Estimates, from a fitted model

For each compound: ML-estimated fundamental gap [eV]; ML-estimated average atomic volume [Å³]; ML-estimated thermal conductivity [W/(m K)]; ML-estimated ΔH_f [eV/atom]
InP0.99Sb0.01: 1.33 25 34 -0.35
PrBO3: 5.76 12.1 2.7 -3.40
Sm0.9Pr0.1CoO2.982: 1.15 10.8 3.6 -2.61
In0.85Ga0.15Ag1.75Sb5.75Se11: 0.98 26 0.54 -0.28
RbCr4Ga5Te12: 0.67 30 0.9 -0.51
Ag3P0.47Bi0.53S3: 1.84 21 0.23 -0.22
Rb5ClO6: 3.88 20 0.79 -1.35
CsPb2Cl9: 2.82 31 0.50 -1.03
Ba0.97Sr0.03ErAgS3: 2.56 24 1.1 -1.86
Cd4GeS6Co0.0047Ni0.0003: 2.50 23 1.6 -0.68
Te0.99S0.01 (P3121): 0.35 34 1.8 -0.02
Tl1.98Rb0.02TeI6 (P4/mnc): 1.45 40 0.44 -0.36
Li0.1Zn0.8Ge1.2Ga0.9N3: 3.18 11.6 15 -0.49
LiTa3Bi3.8Tm0.2O12: 3.52 13.5 1.2 -2.26
Mg0.96Ba0.04Sc2Se4: 2.19 25 2.8 -1.80
RbH3C2S3: 3.87 17.9 1.3 -0.26